{"formula": "Tl(0001) on LiF(110) (rock salt structure)", "xc": "ML-r2SCAN+rVV10 with HSE06 band edges", "n-type barrier height [eV]": 5.7}
{"formula": "Sb26Te8Se50As16 glass", "xc": "ML-r2SCAN+D3", "remark": "a learned potential made the glass", "predicted bandgap without tail states [eV]": 1.4}